Formula & Symmetry & Functional & Result \\
\hline
monoclinic V$_2$SrO$_6$ & C2/m, no. 12 & ML-r2SCAN and r2SCAN+rVV10 & ε$_∞$ 3.79 \\
monoclinic Be$_2$VP$_2$O$_8$ & P2$_1$/c, no. 14 & ML-HSE06 & ε$_∞$ 2.67 \\
Ba3Ta2Ti3V4O17 & P1 & ML-HSE06, on the structure from r2SCAN+U & ε$_∞$ 5.63 \\
rhombohedral TiMgLa$_2$O$_6$ & R$\bar{3}$, no. 148 & ML-r²SCAN & clamped-ion permittivity ε$_∞$ computed with the r2SCAN functional 4.81 \\
CaMnZnP2 & P2/m & ML-r²SCAN & clamped-ion permittivity ε$_∞$ computed with the r2SCAN functional 10.0 \\
H4MnBr6 & R-3c & ML-r2SCAN+U+rVV10 and HSE06 & ε$_∞$ 3.30 \\
rhombohedral InScBi$_2$O$_6$ & R3, no. 146 & ML-HSE06 & ε$_∞$ 5.10 \\
orthorhombic WSc$_2$N$_4$ & Cmcm, no. 63 & ML-HSE06 & ε$_∞$ 7.70 \\
monoclinic Ra$_3$O$_2$Cl$_2$ & P2$_1$/c, no. 14 & ML-r²SCAN & ε$_∞$ 3.30 \\
CrO(PO4) & Pnma & ML-HSE06 & ε$_∞$ 3.36 \\
tetragonal MnNb$_{10}$FeSr$_8$Tl$_4$O$_{40}$ & P4/m, no. 83 & ML-r²SCAN & clamped-ion permittivity ε$_∞$ computed with the r2SCAN functional 5.27 \\
tetragonal GeF$_4$ & I4/mmm, no. 139 & ML-r2SCAN0 & ε$_∞$ 2.11 \\
monoclinic Be$_3$LiNaO$_4$ & C2/m, no. 12 & ML-r²SCAN & clamped-ion permittivity ε$_∞$ computed with the r2SCAN functional 2.68 \\
orthorhombic Ba$_2$LaGe$_7$Te$_9$Pb$_3$ & P2$_1$2$_1$2$_1$, no. 19 & ML-HSE06 & ε$_∞$ 13.8 \\
tetragonal SrSBi$_2$PoNb$_2$O$_{12}$ & I4mm, no. 107 & ML-r²SCAN & clamped-ion permittivity ε$_∞$ computed with the r2SCAN functional 5.57 \\
orthorhombic Cr$_2$LuCdO$_8$ & F222, no. 22 & ML-HSE06 & ε$_∞$ 4.42 \\
orthorhombic Ag$_3$Tb$_2$RbTe$_5$ & Cmcm, no. 63 & ML-r2SCAN and r2SCAN+rVV10 & ε$_∞$ 8.6 \\
monoclinic SbBiO$_3$ & P2$_1$/c, no. 14 & ML-r²SCAN & clamped-ion permittivity ε$_∞$ computed with the r2SCAN functional 5.25 \\
rhombohedral Bi$_2$TeS$_2$ & R3m, no. 160 & ML-r²SCAN & clamped-ion permittivity ε$_∞$ computed with the r2SCAN functional 15.1 \\
O7 Se2 U1 & #71 & ML-HSE06 & ε$_∞$ 3.31 \\
KLiAgSbS4 & P31 & ML-HSE06 & ε$_∞$ 4.64 \\
K2MgZnP2 & Ibam & ML-r²SCAN & clamped-ion permittivity ε$_∞$ computed with the r2SCAN functional 6.06 \\
orthorhombic C$_4$H$_8$F$_3$MnBr & Cmc2$_1$, no. 36 & ML-HSE06 & ε$_∞$ 2.36 \\
monoclinic GeFeSeO$_4$ & C2/m, no. 12 & ML-HSE06 & ε$_∞$ 3.74 \\